Approximate values: calculated results with some random noise added.

Result for a nearest-neighbor Si_Y–F_O pair in cubic Y2O3 (Ia-3), approximate PBE0 level, (2-/1-) thermodynamic transition level above the valence band edge: about 5.50 eV.
If you need the (1+/2+) thermodynamic transition level above the valence band edge for a nearest-neighbor Ta_Hf–N_O pair in ferroelectric orthorhombic HfO2, approximate PBE0 gives 1.7 eV.
Applied to a nearest-neighbor C_i–Ge_Si pair in Si-I, approximate r2SCAN meta-GGA gives the (0/1+) thermodynamic transition level above the valence band edge as about 0.2 eV.
Going by approximate HSE06 hybrid DFT, the (2+/4+) thermodynamic transition level above the valence band edge for C on O's site next to Ti on Hf's site in HfO2 (Pca21) (remark: the host may rearrange around C_O–Ti_Hf(+4)) should be about 2.09 eV.
Within approximate r2SCAN meta-GGA, the (1+/3+) thermodynamic transition level above the valence band edge for a nearest-neighbor S_O–Ge_Ga pair in beta-Ga2O3 comes to about 0.1 eV.
If approximate PBE0 is used for P on Si's site next to P on Si's site in HfSiO4 (I41/amd) (remark: some electrons of P_Si–P_Si(-4) may be the host's own; P_Si–P_Si(-4) may not be converged; some electrons of P_Si–P_Si(-6) may be the host's own; P_Si–P_Si(-6) may not be converged; the host may rearrange around P_Si–P_Si(-6)), the resulting (6-/4-) thermodynamic transition level above the valence band edge is 7.25 eV.
[approximate r2SCAN meta-GGA] The (1+/2+) thermodynamic transition level above the valence band edge for a nearest-neighbor Y_Zr–La_Hf pair in ordered Hf0.5Zr0.5O2 (Pc, ordered alloy structure) (remark: the host may rearrange around La_Hf–Y_Zr(+2); the host may rearrange around La_Hf–Y_Zr(+1)) is about 0.4 eV.
The predicted (1+/2+) thermodynamic transition level above the valence band edge for a nearest-neighbor V_Si–Se_Si pair in diamond cubic Si (remark: at or just beyond a band edge in HSE06), using approximate r2SCAN meta-GGA, is about -0.5 eV.
